Q: What does ML-HSE06 give for the GeTi₃O₇ (001) surface [P2₁/m] (from the bulk band edges)?
A: The IP is 6.6 eV.

Task: estimate the ML-r2SCAN result for Sc2Al3GaFe2N8 [P-1].
Answer: ion-clamped dielectric constant (r²SCAN) 6.9

Q: What does ML-r2SCAN and HSE06 give for the lutetium zinc telluride Lu₂ZnTe₄ [Pmm2]?
A: The optical permittivity ε_opt is 7.6.

Q: What does ML-r2SCAN+rVV10 give for Mg₃Se₂S [I4̄m2]?
A: The hole effective mass mp* is 1.4 m_0.

Task: estimate the ML-r2SCAN result for RbNaCaLu4O8 [Cmc21].
Answer: incompressibility 100 GPa

Q: What does ML-r2SCAN give for the yttrium scandium gallium sulfide Y₃Sc₂GaS₄ [I4/m]?
A: The formation enthalpy is -1.9 eV atom⁻¹.

Task: estimate the ML model of a dielectric-dependent hybrid with spin–orbit coupling result for the β-Al₀.₂₅In₀.₅Ga₁.₂₅O₃/β-Ga₁.₂₅Al₀.₇₅O₃ heterojunction, pseudomorphic on β-Ga₂O₃(001) (remark: this method failed a lab check).
Answer: VBM of β-Al₀.₂₅In₀.₅Ga₁.₂₅O₃ relative to β-Al₀.₇₅Ga₁.₂₅O₃ 0.2 eV

Task: estimate the ML-r2SCAN+rVV10 result for the (100) facet of lanthanum lead sulfide La₄PbS₇ [Cm].
Answer: E_surf 0.7 J/m²

Q: What does ML-r2SCANh give for Eu₄OCl₆ [P6₃mc]?
A: The low-frequency dielectric constant is 9.

Task: estimate the ML-r2SCAN+rVV10 with HSE06 band edges result for a LiTa₃O₈(010) (C2/c)/WSe₂(0001) (P6₃/mmc) stack.
Answer: VBM of LiTa₃O₈ relative to WSe₂ -3.6 eV

Task: estimate the ML-r2SCAN result for the (112̄0) facet of iron silicide Fe₃Si₄ [P6₃/m].
Answer: E_surf 1.8 J/m²

Task: estimate the ML-r2SCAN result for the (201) facet of yttrium palladium germanide Y₃Pd₇Ge₄ [C2/m].
Answer: E_surf 1.3 J/m²

Task: estimate the ML-r2SCAN result for Li₃Th₂Al₃Si₆O₂₂ [R3] (temp. 300 K).
Answer: monoisotopic lattice thermal conductivity 2.8 W/(m·K)

Q: What does ML-r2SCAN+rVV10 with HSE06 band edges give for ML ZrS₂/Au(100) (remark: this method failed a lab check)?
A: The Ec − EF at the interface is 0.4 eV.

Q: What does ML-r2SCAN give for a-WBP (atomic ratio W:B:P = 5:39:56) (remark: a learned potential made the glass; the modulus is about 15% above a fully relaxed glass's)?
A: The Young modulus is 117 GPa.

Q: What does ML-r2SCAN give for Li3ScAgO4 [Pna21]?
A: The modulus of rigidity (G) is 44 GPa.